# Neural-network predictions for known or invented materials (not calculations)

Formula  Space group  Case  Functional  Remark  Result
CuRuO$_2$  R$\bar{3}$m  $\mathrm{O_{i}}$ center  ML-DFT-HSE06  further charges may be stable  (+/0) donor level above the valence band 0.5 eV
Mn2ON2  Cmc21  interstitial N  ML-DFT-HSE06  further charges may be stable  (+/0) donor level above the valence band 0.9 eV
LaGa3O6  P21/c  interstitial La  an ML model of the study of a defect (r2SCAN, against HSE06's band edges)  further charges may be stable  formation energy of the defect with the Fermi level at mid-gap, under growth conditions that favour it 3.0 eV
Co (0001)/ZnO (11$\bar{2}$0)  -  -  ML-r2SCAN+rVV10 with HSE06 band edges  -  n-type Schottky barrier 0.1 eV
tetragonal AlGaAs$_2$ (100) [zincblende (110)]/perovskite YScO$_3$ (001) stack  -  -  ML-r2SCAN+rVV10  this method failed a lab check  work of separation W$_{sep}$ 2.0 J/m2
Y$_2$W$_2$O$_9$  Pbcn  $\mathrm{V_{O}}^{×}$ center, O-rich  ML-DFT-r2SCAN  -  formation energy E$_f$ 5.1 eV
amorphous Si$_{0.342}$C$_{0.658}$:H (62 at.% H, 1.795 g/cc)  -  -  ML-r2SCAN+rVV10  a learned potential made the glass  energy of formation ΔE$_f$ -0.2 eV/atom
ZnGaAlAs$_2$Se  P3m1  (11$\bar{2}$0) face  ML-DFT-r2SCAN  -  ionisation energy 5.5 eV
breathing pyrochlore CuGaCr$_4$S$_8$  -  (110) face  ML-DFT-r2SCAN  -  ionisation energy 5.5 eV
La$_3$LuBeS$_7$  P6$_3$  -  ML-DFT-HSE06  -  predicted bandgap energy 2.8 eV
TlCuPO4  P21  (100) surface, from the bulk band edges  ML-DFT-r2SCAN  -  ionisation energy 6.0 eV
CsRbS  Pn$\bar{3}$m  (100) face, from the bulk band edges  ML-r2SCAN+rVV10  -  ionisation energy 2.4 eV
BeCdSn$_2$As$_4$  I$\bar{4}$  $\mathrm{V_{As}}$ center  ML-DD-RSH-CAM  further charges may be stable  (0/-) acceptor level above the valence band 0.4 eV
LiCu$_3$Zr$_2$O$_6$  C2/m  -  ML-DFT-r2SCAN  -  hole effective mass 4 mₑ
amorphous Y$_{0.54}$Si$_{0.23}$Mg$_{0.17}$Ti$_{0.06}$O$_x$  -  -  ML-DFT-r2SCAN  a learned potential made the glass  per-atom formation energy -3.4 eV/atom
LaCd$_4$InSe$_3$S$_4$  P$\bar{1}$  -  ML-GW (G0W0@r2SCAN)  -  predicted bandgap energy 2.4 eV
CaMg2Pd2  I4/mmm  -  ML-DFT-r2SCAN  -  plasma energy ħω_p 5.5 eV
Ca$_2$SeS  Pmmn  (001) face  an ML model of the study of adsorption in HSE06+D4 (starting from r2SCAN+rVV10's structures)  -  E$_{ads}$(O) from HSE06+D4 1.9 eV
C$_{12}$H$_8$Co$_2$N$_4$S$_3$  R3  -  ML-DFT-HSE06  -  predicted bandgap energy 3.0 eV
LaTiAs$_2$  R$\bar{3}$m  -  ML-r2SCAN+D4  -  modulus of elasticity in shear 53 GPa
amorphous Sn$_2$Ti$_2$O$_9$/GaN interface  -  -  ML-r2SCAN with hybrid band edges  a learned potential made the glass; this method failed a lab check  conduction band offset (insulator relative to the semiconductor) 0.2 eV
MgPd$_3$V$_4$O$_{12}$  Im$\bar{3}$  $\mathrm{v_{O}}^{×}$ center, O-rich  ML-DFT-r2SCAN  -  formation energy E$_f$ 2.9 eV
BaCu$_3$Ni$_8$Sb$_4$As$_6$  P2  -  ML-DFT-r2SCAN  -  predicted bandgap energy 0.0 eV
Ba$_2$CuCrO$_6$  I4/m  -  ML-r2SCAN and HSE06  -  electronic dielectric constant 6.2
scandium arsenide  P6$_3$mc  -  ML-r2SCAN+rVV10  -  isotopically pure average lattice thermal conductivity at 300 K (r2SCAN, BTE) 19 W/m-K
GaAl$_2$N$_3$  Cc  $\mathrm{Fe_{Ga}}$ center  ML-r2SCAN with HSE06 band edges  further charges may be stable  (0/-) acceptor level above the valence band 3.6 eV
Ta$_2$CoB$_2$  P4/mbm  (211) face  ML-DFT-r2SCAN  -  E$_{surf}$ 3.3 J/m2
amorphous B$_2$Si$_2$O$_7$/1L-WS$_2$ interface  -  -  ML-r2SCAN with hybrid band edges  a learned potential made the glass; this method failed a lab check  conduction band offset (insulator relative to the semiconductor) 3.2 eV
Co(OH)$_2$ in bilayer form  -  -  ML-r2SCAN+rVV10  this method failed a lab check  ideal work of separation 0.62 J/m2
Bi$_{24}$V$_2$O$_{41}$  P222  $\mathrm{Ti_{Bi}}$ center  an ML model of the study of a defect (r2SCAN, against HSE06's band edges)  further charges may be stable  formation energy of the defect with the Fermi level at mid-gap, under growth conditions that favour it 0.6 eV
pyrochlore Ca$_2$Ta$_2$O$_7$ (110)/orthorhombic LaOS (110) stack, fit 2  -  -  ML-r2SCAN+rVV10  this method failed a lab check  work of separation W$_{sep}$ 1.2 J/m2
Li$_3$La$_4$Hf$_2$N$_5$O$_4$  I4/mmm  -  ML-DFT-r2SCAN  -  average electron effective mass 0.4 mₑ